Si4HgPdW2 (P-6m2) | ML-r2SCAN meta-GGA | density: 10.3 g/cm³